1. trigonal GeO2 (10-11) on NaErS2 (0001): ML-r2SCAN+rVV10 with HSE06 band edges (remark: 4f levels left out) VBO (GeO2 − NaErS2) -3.67 eV
2. intermetallic Ba2PtCuZn6 (R-3m, rhombohedral): ML-DFT-r2SCAN plasma frequency 3.21 eV
3. intermetallic V12Cr12Ga7Ag (P4, tetragonal): ML-DFT-r2SCAN plasma frequency 2.19 eV
4. Ni(001) on LaScO3(100) (orthorhombic perovskite structure): ML-r2SCAN+rVV10 with HSE06 band edges n-type SBH 2.27 eV
5. 2L-CaPS3: ML-r2SCAN+rVV10 (remark: this method failed a lab check) work of adhesion 0.203 J/m²
6. GeAs2Se4 (R-3m), temperature: 300: ML-DFT-r2SCAN isotope-pure κ_ph at room temperature, averaged over directions (BTE, r2SCAN) 1.39 W/(m K)
7. barium yttrium platinum oxide BaY2PtO5 (P4/mbm, tetragonal), K on the Ba site (KBa): ML-DFT-HSE06 (remark: further charges may be stable) acceptor ionization energy (0/-) 0.37 eV
8. ordered ZnTe0.2S0.8(102) surface (I-4, tetragonal): ML-DFT (LDA) surface energy γ 0.56 J/m²
9. yttrium niobium carbide YNb3C3 (P1, triclinic): ML-DFT-r2SCAN plasma frequency 2.27 eV
10. intermetallic RuZnAl4 (P4/mmm, tetragonal): ML-DFT-r2SCAN E_form -0.33 eV/atom
11. glassy S75Si25: ML-r2SCAN+D3 (remark: a learned potential made the glass) ΔE_form -0.48 eV/atom
12. glassy Si0.96Al0.04O0.93N0.7: ML-r2SCAN+rVV10 (remark: a learned potential made the glass) Young modulus 149 GPa
13. aluminum hafnium nitride AlHf3N4 (Cmmm, orthorhombic), (201) surface: ML-DFT-r2SCAN E_ads(H) from r2SCAN -0.77 eV
14. CdS0.3125Se0.6875/GaAs0.375Sb0.625 on InP(001): ML-HSE06+SOC (remark: this method failed a lab check) CBO (GaAs0.375Sb0.625 − CdS0.3125Se0.6875) 0.56 eV
15. RhSn (Pm-3m), (111) surface: ML-DFT-r2SCAN work function φ 4.53 eV
16. intermetallic ZrFe4Zn(100) surface (F-43m, cubic): ML-DFT-r2SCAN work function φ 4.05 eV